Estimates, from a fitted model

Columns: ML-estimated bulk modulus [gigapascals]; ML-estimated total thermal conductivity [W/(cm K)]
SnCu2 = 100 0.90
TlCrO2 = 120 0.0463
Si0.75Pt0.25O2 = 63 0.092
Co4MoH5SO13 = 72 0.0207
PdON2 = 26 0.126
CsNaMnSi4O10 = 57 0.0165
Pd0.15Ni2.85O4 = 180 0.098
EuSn0.06B0.32Pd2.94 = 130 0.141